Surrogate-model predictions

Pnma Ni2Si(100) on Fm-3m SrCl2(110); estimated r²SCAN+rVV10 (remark: this method failed a lab check: work of separation); work of separation (WoS) 0.93 J/m^2